All values below are estimates from a machine-learned model of what the named method would give, not calculations or measurements. Some random noise has been added.

Applied to the P-on-O substitution and Si substituting for O in adjacent positions in the BeO lattice (remark: all defects neutral), ML-HSE06 gives the pair binding energy as 3.0 eV.
The ML-HSE06 prediction for the cumulative binding energy of a complex of one vacancy and one Se and three Zn on adjoining lattice sites in germanium (remark: all defects neutral) is 5.1 eV.
With exchange and correlation described by ML-r2SCAN+rVV10, the work of adhesion (energy per area to part the interface into relaxed surfaces, leaving the impurity where the energy is lower) for the CuZn(110)-on-rock salt-type MgO(110) interface carrying H at 9.4 atoms per nm² (remark: this method failed a lab check: a work of adhesion's change between two substrates) is 1.3 J/m2.
ML-r2SCAN relaxed separation energy per unit area for Pb(001) in contact with LiNbO3(11-20) (lithium niobate structure) across an interface containing C impurities at 1.3e15 cm⁻² (remark: not checked against measurements): 0.2 J/m2.
The entry for a film of Rh(001) on Sc2O3(110) (bixbyite structure) with Cl at 2.9 atoms per nm² at the interface (remark: not checked against measurements) records the ML-r2SCAN relaxed work of separation (cost per unit area of detaching the film, with the impurity on the more favourable face) as about 0.1 J/m2.
ML-HSE06 binding energy (drop in energy from two distant neutral defects to one neutral pair) for Fe on the Zn sublattice adjacent to one Ni atom in an interstitial position in ZnTe (F-43m): 1.31 eV.
When Au substituting for Mo adjacent to interstitial vanadium in bulk 2H-MoS2 is treated with ML-HSE06, the pair stabilization energy (energy saved by combining two neutral defects into a neutral complex) is 2.66 eV.
Q: What is the ML-r2SCAN relaxed work of adhesion for an overlayer of Au(111) on Nb-ended aluminium diboride-type NbB2(0001) with 1.2e15 Mg atoms per square centimetre at the buried interface (remark: not checked against measurements)? A: 2.7 J/m².
Our ML-HSE06 estimate of the defect-pair binding energy (all species neutral, positive for attraction) for substitutional Pd on the Si site paired with the Al_Si substitutional defect at nearest-neighbour distance in Si is 0.8 eV.
For SiO2(110) (rutile structure) covered first with 10.6 Cl atoms per square nanometre and then with Au(001) (remark: this method failed a lab check: a work of adhesion's change between two substrates), the ML-r2SCAN+rVV10 film-substrate work of separation (including relaxation, with the impurity remaining on the surface where it is more stable) is 0.8 J/m2.
For a single B atom replacing Si placed at the Nb3Ir-on-Si(111) interface (remark: an idealized interface), the dopant segregation energy (best interface site relative to the semiconductor interior, negative if the interface is preferred) at the ML-r2SCAN level of theory is -0.89 eV.
ML-r2SCAN+rVV10 relaxed work of separation for Tl(0001) on β-gallia-type Ga2O3(100) with B impurities at 5.7e14 cm⁻² where the two meet (remark: this method failed a lab check: a work of adhesion's change between two substrates): 0.46 J/m2.
For interstitial W at the plane of contact between amorphous Lu0.8Nb0.2O1.7 and Ge(001) (remark: an idealized interface; a learned potential made the glass), ML-r2SCAN gives the segregation energy (best interface site versus semiconductor bulk, negative values favour pile-up) as -1.6 eV.
